crystal & symmetry & system & theory & remark & result \\
\hline
Li2HgSnTe4 & I-42m, tetragonal & temperature: 300 & ML-r2SCAN & - & lattice contribution to the thermal conductivity at 300 K (directional average, single isotope per element, r2SCAN + BTE) 1.64 W/(m·K) \\
NaTaO3/LaScO3 on BaGeO3(001) & - & - & an ML model of a dielectric-dependent hybrid + spin-orbit coupling & this method failed a lab check & VBO (first layer − the second layer) -0.27 eV \\
Sc2Si3Ag4Se7 & Pm, monoclinic & - & ML-HSE06 & - & ΔEf -0.71 eV/atom \\
LaNbSnO5 & C2/c & - & ML-r2SCAN & - & εs 46.3 \\
Ca2ZrTiSi2O10 & P-1, triclinic & - & ML-r2SCAN & - & εs 20.9 \\
Np2AgSn & R-3m, rhombohedral & (21-34) face & ML-r²SCAN+rVV10 & - & surface energy per unit area 1.19 J/m² \\
fcc Cu (110) grown on double perovskite Ca3WO6 (001) & - & - & ML-r²SCAN+rVV10 & this method failed a lab check & work of separation W_sep 1.34 J/m² \\
Dy4NbGa12 & Im-3m & neutral Nb vacancy, Nb-rich & ML-r2SCAN & - & E_form 1.71 eV \\